## Li$_{6}$WN$_{4}$ (P4$_{2}$/nmc, #137), (201)-oriented surface, from the bulk band edges
ML-HSE06 hybrid DFT results
ionization energy: 4.65 eV

## TlSm$_{3}$F$_{10}$ (Fm$\bar{3}$m, #225), (111)-oriented surface, from the bulk band edges
ML-r2SCAN meta-GGA results
remark: 4f levels left out
ionization energy: 7.47 eV

## Gd2MgZrO6 (P21/c), (111) surface, from the bulk band edges
ML-r2SCAN meta-GGA results
ionization energy: 6.78 eV

## Ac4Cd2Si4Ge3O22 (C2/m), (110) surface, from the bulk band edges
ML-HSE06 hybrid DFT results
ionization energy: 7.58 eV

## NaLi$_{2}$LaP$_{2}$ (P$\bar{3}$m1, #164), (01$\bar{1}$1)-oriented surface, from the bulk band edges
ML-HSE06 hybrid DFT results
ionization energy: 3.56 eV

## CaRh2O6 (P21), (110) surface, from the bulk band edges
ML-r2SCAN meta-GGA results
ionization energy: 5.99 eV

## Sr3CaGd4S8F4 (P-6), (20-21) surface, from the bulk band edges
ML-HSE06 hybrid DFT results
ionization energy: 5.99 eV

## BeF$_{2}$ (P4$_{2}$/m, #84), (101)-oriented surface, from the bulk band edges
ML-HSE06 hybrid DFT results
ionization energy: 11.50 eV